# Properties predicted by machine learning for real and hypothetical materials

Crystal	Functional	Remark	Result
Ba0.5Sr0.5ZrO3/Ba0.5Sr0.5Hf0.25Ti0.75O3 on LaLuO3(001)	an ML model of a dielectric-dependent hybrid with spin–orbit coupling	this method failed a lab check	barrier height for holes going from Ba$_{0.5}$Sr$_{0.5}$ZrO$_3$ to Ba$_{0.5}$Sr$_{0.5}$Hf$_{0.25}$Ti$_{0.75}$O$_3$ -0.68 eV
KTaO$_3$–La$_x$Bi$_{1-x}$ScO$_3$ (x = 0.5) heterointerface, pseudomorphic on SrTiO$_3$(001)	an ML model of a dielectric-dependent hybrid with spin–orbit coupling	this method failed a lab check	barrier height for holes going from KTaO$_3$ to La$_{0.5}$Bi$_{0.5}$ScO$_3$ -1.18 eV
YScO$_3$–PbTiO$_3$ heterointerface, pseudomorphic on PbSn$_{0.75}$Ti$_{0.25}$O$_3$(001)	an ML model of a dielectric-dependent hybrid with spin–orbit coupling	this method failed a lab check	barrier height for holes going from YScO$_3$ to PbTiO$_3$ -1.04 eV
β-Al$_{0.25}$In$_{0.25}$Ga$_{1.5}$O$_3$–β-(Al$_x$In$_{1-x}$)$_2$O$_3$ (x = 0.75) heterointerface, pseudomorphic on β-AlGaO$_3$(−201)	an ML model of a dielectric-dependent hybrid with spin–orbit coupling	this method failed a lab check	barrier height for holes going from β-Al$_{0.25}$In$_{0.25}$Ga$_{1.5}$O$_3$ to β-Al$_{1.5}$In$_{0.5}$O$_3$ 0.16 eV
LaScO$_3$–BaSnO$_3$ heterointerface, pseudomorphic on BiGa$_{0.75}$In$_{0.25}$O$_3$(001)	an ML model of a dielectric-dependent hybrid with spin–orbit coupling	this method failed a lab check	barrier height for holes going from LaScO$_3$ to BaSnO$_3$ 0.75 eV
NaSbO$_3$–LaAl$_x$Sc$_{1-x}$O$_3$ (x = 0.5) heterointerface, pseudomorphic on Sr$_{0.5}$Pb$_{0.5}$SnO$_3$(001)	an ML model of a dielectric-dependent hybrid with spin–orbit coupling	this method failed a lab check	barrier height for holes going from NaSbO$_3$ to LaAl$_{0.5}$Sc$_{0.5}$O$_3$ -0.44 eV
PbSnO$_3$–Ba$_x$Pb$_{1-x}$HfO$_3$ (x = 0.5) heterointerface, pseudomorphic on NdScO$_3$(001)	an ML model of a dielectric-dependent hybrid with spin–orbit coupling	this method failed a lab check	barrier height for holes going from PbSnO$_3$ to Ba$_{0.5}$Pb$_{0.5}$HfO$_3$ -0.01 eV
NaTa$_x$Sb$_{1-x}$O$_3$ (x = 0.5)–PbTi$_x$Ge$_{1-x}$O$_3$ (x = 0.75) heterointerface, pseudomorphic on LSAT(001)	an ML model of a dielectric-dependent hybrid with spin–orbit coupling	this method failed a lab check	barrier height for holes going from NaTa$_{0.5}$Sb$_{0.5}$O$_3$ to PbTi$_{0.75}$Ge$_{0.25}$O$_3$ -1.96 eV
β-Al$_x$In$_{1-x}$GaO$_3$ (x = 0.75)–β-(Al$_x$Ga$_{1-x}$)$_2$O$_3$ (x = 0.625) heterointerface, pseudomorphic on β-Al$_{0.5}$Ga$_{1.5}$O$_3$(001)	an ML model of a dielectric-dependent hybrid with spin–orbit coupling	this method failed a lab check	barrier height for holes going from β-Al$_{0.75}$In$_{0.25}$GaO$_3$ to β-Al$_{1.25}$Ga$_{0.75}$O$_3$ 0.20 eV
β-Al$_{0.25}$In$_{0.25}$Ga$_{1.5}$O$_3$–β-AlIn$_x$Ga$_{1-x}$O$_3$ (x = 0.25) heterointerface, pseudomorphic on β-Al$_{0.5}$Ga$_{1.5}$O$_3$(−201)	an ML model of a dielectric-dependent hybrid with spin–orbit coupling	this method failed a lab check	barrier height for holes going from β-Al$_{0.25}$In$_{0.25}$Ga$_{1.5}$O$_3$ to β-AlIn$_{0.25}$Ga$_{0.75}$O$_3$ 0.18 eV
β-(Al$_x$Ga$_{1-x}$)$_2$O$_3$ (x = 0.25)–β-Al$_{1.25}$In$_{0.25}$Ga$_{0.5}$O$_3$ heterointerface, pseudomorphic on β-Al$_{1.25}$In$_{0.25}$Ga$_{0.5}$O$_3$(001)	an ML model of a dielectric-dependent hybrid with spin–orbit coupling	this method failed a lab check	barrier height for holes going from β-Al$_{0.5}$Ga$_{1.5}$O$_3$ to β-Al$_{1.25}$In$_{0.25}$Ga$_{0.5}$O$_3$ 0.21 eV
NaSbO3/NaTa0.5Sb0.5O3 on LaIn0.5Lu0.5O3(001)	an ML model of a dielectric-dependent hybrid with spin–orbit coupling	this method failed a lab check	barrier height for holes going from NaSbO$_3$ to NaTa$_{0.5}$Sb$_{0.5}$O$_3$ 0.02 eV
CaSnO$_3$–SrSnO$_3$ heterointerface, pseudomorphic on SrSnO$_3$(001)	an ML model of a dielectric-dependent hybrid with spin–orbit coupling	this method failed a lab check	barrier height for holes going from CaSnO$_3$ to SrSnO$_3$ -0.04 eV
KTa0.25Nb0.75O3/PbTiO3 on LSAT(001)	an ML model of a dielectric-dependent hybrid with spin–orbit coupling	this method failed a lab check	barrier height for holes going from KTa$_{0.25}$Nb$_{0.75}$O$_3$ to PbTiO$_3$ -1.30 eV
BaTiO$_3$–K$_{0.5}$Ag$_{0.5}$Ta$_{0.25}$Nb$_{0.75}$O$_3$ heterointerface, pseudomorphic on KNbO$_3$(001)	an ML model of a dielectric-dependent hybrid with spin–orbit coupling	this method failed a lab check	barrier height for holes going from BaTiO$_3$ to K$_{0.5}$Ag$_{0.5}$Ta$_{0.25}$Nb$_{0.75}$O$_3$ -0.03 eV
β-Al$_x$In$_{1-x}$GaO$_3$ (x = 0.5)–β-AlGaO$_3$ heterointerface, pseudomorphic on β-AlGaO$_3$(−201)	an ML model of a dielectric-dependent hybrid with spin–orbit coupling	this method failed a lab check	barrier height for holes going from β-Al$_{0.5}$In$_{0.5}$GaO$_3$ to β-AlGaO$_3$ 0.69 eV